Ce2Tm2P3NO9 (P3m1, trigonal) by ML-r²SCAN => hole mass 17 m_e
TbMoN3 (C2/c, monoclinic) by ML-r²SCAN => hole mass 1.5 m_e
KScSnF6 (P312, trigonal) by ML-r²SCAN => hole mass 3 m_e
Li2CuP2O7 (C2/c, monoclinic) by ML-r²SCAN => hole mass 14 m_e
Li8MnO6 (I2_12_12_1, orthorhombic) by ML-r²SCAN => hole mass 8 m_e
Ca2Pb8O15 (P-1, triclinic) by ML-r²SCAN => hole mass 3 m_e
Sb2(SO4)3 (P1, triclinic) by ML-r²SCAN => hole mass 5 m_e
Ra2UO2(PO4)2 (C2/m) by ML-r²SCAN => hole mass 7 m_e
C14H11BrV2O4S (P2_1, monoclinic) by ML-r2SCAN+rVV10 => hole mass 16 m_e
Li3Mg2P5O16 (P2/c) by ML-r²SCAN => hole mass 11 m_e
TlIn3Sb4O12 (P31c) by ML-r²SCAN => hole mass 4 m_e
Na3Tl2V3O12 (Cc, monoclinic) by ML-r²SCAN => hole mass 6 m_e
Fr2HgCl5 (P4/mmm, tetragonal) by ML-r²SCAN => hole mass 0.9 m_e
Rb3CdI5 (Pnma, orthorhombic) by ML-r2SCAN+rVV10 => hole mass 3 m_e
Ra2ZrSnO6 (Fm-3m) by ML-r²SCAN => hole mass 2.3 m_e
AcTiRuO6 (P312, trigonal) by ML-r²SCAN => hole mass 6 m_e